Estimated by a model fitted to DFT

ML-estimated r2SCAN+rVV10 run on Ti2O(0001)/Fe(110) interface finished: separation work = 5.51 J/m2
ML-estimated r2SCAN+rVV10 run on Mo2C(010)/LaCuOS(101) interface (remark: this method failed a lab check: work of separation) finished: separation work = 2.18 J/m2
ML-estimated r2SCAN+rVV10 run on Al(001)/Mg-terminated MgB2(0001) (remark: this method has passed no lab check, and failed one on pairs that react) finished: ideal work of separation (W_sep) = 2.02 J/m2
ML-estimated r2SCAN+rVV10 run on CuSe2(010)/Al(100) interface finished: separation work = 1.56 J/m2